# Output of a DFT surrogate for possibly hypothetical materials (not calculations)

At the ML-HSE06 level, Ti3ZrSi4 (Pm) shows a predicted band gap of 0.0 eV.
At the ML-r2SCAN+rVV10 level, the (110) surface of InH4I3N (Pmm2) shows a surface energy of 0.2 J/m2.
According to ML-r2SCAN+rVV10, ordered Cs0.5Rb0.5ZnAs (P-3m1) (at a temperature of 300 K) has an isotopically pure lattice thermal conductivity of 2.8 W/(m K).
According to ML-r2SCAN, Cu2CdSiS4 (Pmn21) (at a temperature of 300 K) has an isotopically pure lattice thermal conductivity of 4 W/(m K).
At the ML-r2SCAN+rVV10 level, SnCl4 (P21/c) shows an electron effective mass of 0.8 m_e.
According to ML-r2SCAN+rVV10, amorphous Si88Zn12 oxynitride with 48% N (remark: a learned potential made the glass) has a formation energy of -1.9 eV/atom.
At the ML-PBE0 level, BaCaGaNbO6 (F-43m) shows a static dielectric constant of 44.
According to ML-r2SCAN with HSE06 band edges, a pentavanadium trisilicide/4H-SiC(000-1) Schottky contact (remark: this method failed a lab check) has an electron barrier of 1.5 eV.
According to an ML model of a dielectric-dependent hybrid + spin-orbit coupling, LaGa0.75Sc0.25O3/Ba0.5Sr0.5ZrO3 on AgTaO3(001) (remark: this method failed a lab check) has an electron barrier from the first layer into the second of -1.4 eV.
According to ML-r2SCAN, La4MgGa3Sn4 (P4/m) has a formation energy of -0.7 eV/atom.
At the ML-r2SCAN level, Mg3Rh5B2 (P4/mbm) shows a plasma frequency of 4.7 eV.
According to ML-r2SCAN+rVV10 with HSE06 band edges, Fm-3m NdTe(100) on I4/mmm Ba2PbO4(101) (remark: this method failed a lab check; 4f levels left out) has an electron barrier of -0.4 eV.